ML-DFT (r2SCAN) predicts that ScNiIn<sub>2</sub> in Cmcm, No. 63 has a visible light transmission (VLT) through a 10 nm film of 26.0 %.
ML-DFT (r2SCAN) predicts that Y4AgGa3 in P2/m has a visible light transmission (VLT) through a 10 nm film of 30.1 %.